# A fitted model's guesses for possibly hypothetical materials (not first-principles results)

Ti3Rh5/Si(111) was studied in ML-r²SCAN with HSE06 band edges (remark: this method failed a lab check), where its n-type SBH equals 0.60 eV. amorphous Nb0.9N0.1O2.5 on GaN was studied in ML-r²SCAN with hybrid band edges (remark: a learned potential made the glass; this method failed a lab check), where its barrier height for electrons going from GaN to Nb0.9N0.1O2.5 equals 0.75 eV. Within ML-r²SCAN, tetragonal RbLi7Zn8SbP7 (No. 129) is found to have an electronic contribution to the dielectric constant from r2SCAN of 8.5. Within ML-r²SCAN, Sr6La2Al5Ta3O24 (R-3m) is found to have an effective mass of holes of 2.22 m_0. Within ML-r²SCAN+rVV10, monolayer GeS on Ir(111) is found to have a rigid work of separation of 2.16 J m-2. A missing sulfur atom (V_S) in rhombohedral RbLuS2 (No. 166) (in the growth that favours it most) was studied in ML-r²SCAN+rVV10 with HSE06 band edges (remark: further charges may be stable), where its E_form (E_F at midgap) equals 0.03 eV. A neutral Ti vacancy in CeTi2N (Cmmm) (Ti-rich) was studied in ML-r²SCAN, where its formation energy E_f equals 2.88 eV. orthorhombic BaNb2O6(010) covered by cubic LiCl(100) was studied in ML-r²SCAN+rVV10 (remark: this method failed a lab check), where its work of separation (WoS) equals 0.59 J m-2. Within ML-r²SCAN with HSE06 band edges, a chlorine dopant on an oxygen site (Cl_O) in tetragonal Ba4Hf3O10 (No. 139) (remark: further charges may be stable) is found to have an E(0/1+) - E_VBM of 5.12 eV. Within ML-HSE06 + spin-orbit coupling, the junction between In0.125Al0.1875Ga0.6875Sb and Al0.25Ga0.75As0.0625Sb0.9375, strained to In0.1875Ga0.8125Sb (001) (remark: this method failed a lab check) is found to have a barrier height for holes going from In0.125Al0.1875Ga0.6875Sb to Al0.25Ga0.75As0.0625Sb0.9375 of 0.01 eV. Within ML-GW (G0W0 from r²SCAN), monoclinic dicalcium silicate (No. 7) is found to have an estimated bandgap energy of 7.33 eV. Within ML-r²SCAN+rVV10, monoclinic RbK3Pt2As2 (No. 6) is found to have an estimated bandgap energy of 0.00 eV. Within ML-RPBE, a (109)-oriented surface of tetragonal HfRh4Co4 (No. 139) is found to have a work function of 4.56 eV. Within ML-r²SCAN, Th8AlIn7Sn8Sb8 (P21/m) is found to have a B_0 of 69 GPa. monoclinic C14H10N6O4Mn (No. 9) was studied in ML-r²SCAN+rVV10, where its effective mass of holes equals 27.9 m_0. Within ML-r²SCAN+rVV10, a (201)-oriented surface of monoclinic Nb3Ti2Ga3C (No. 12) is found to have a γ_surf of 2.55 J m-2. Within ML-HSE06 + spin-orbit coupling, the junction between In0.125Ga0.875As0.3125P0.6875 and InP, strained to InP (001) (remark: this method failed a lab check) is found to have a barrier height for electrons going from In0.125Ga0.875As0.3125P0.6875 to InP of -0.12 eV. Within ML-r²SCAN, orthorhombic SrCuN (No. 62) is found to have an estimated bandgap energy of 0.45 eV. Within ML-r²SCAN, SrCdBr4 (P-1) is found to have a B_0 of 19.1 GPa. Within ML-r²SCAN+rVV10, amorphous Ba51Ge31Cu18 oxide (remark: a learned potential made the glass) is found to have a mass per unit volume of 5.24 g/cm^3. Within ML-PBEsol+U, monoclinic La5Mn2O12 (No. 5) is found to have a high-frequency dielectric constant of 6.44. Within ML-r²SCAN, Al20.6Ga20.6O52.9N5.9 glass (remark: a learned potential made the glass) is found to have an estimated band gap including tail states of 3.04 eV. trigonal TlNpSnBr6 (No. 163) was studied in ML-r²SCAN+U+rVV10, where its electron effective mass m* equals 18.4 m_0. Within ML-r²SCAN+rVV10, bilayer LaPSe3 (remark: this method failed a lab check) is found to have a reversible work of separation per unit interface area of 0.275 J m-2. Na3VBi4O12 (P-6) was studied in ML-r²SCAN+rVV10, where its E_form equals -1.58 eV per atom. Within ML-r²SCAN, Al/Y site exchange in triclinic CaYAlHfO6 (No. 2) (charge: 0) is found to have an energy required to interchange two atoms on nearby lattice sites of 2.87 eV. Within ML-r²SCAN, Ba6MgF14 (R-3) is found to have an E_form of -3.92 eV per atom. A (001)-oriented surface of tetragonal Fe2WO6 (No. 136) (from the bulk band edges) was studied in ML-HSE, where its ionization energy equals 6.38 eV. Within ML-r²SCAN with HSE06 band edges, VNi2Ga/InGaP2(001) (remark: this method failed a lab check) is found to have an n-type SBH of 0.69 eV. The (110) surface of YTa4TiW3 (Cc) was studied in ML-r²SCAN, where its work function equals 3.53 eV. Within ML-r²SCAN with HSE06 band edges, La vacancy in Ga3LaN4 (Cm) (remark: further charges may be stable) is found to have an E(1-/0) - E_VBM of 1.45 eV. A (101)-oriented surface of orthorhombic Y2CdPb3 (No. 65) was studied in ML-r²SCAN, where its work function equals 3.72 eV.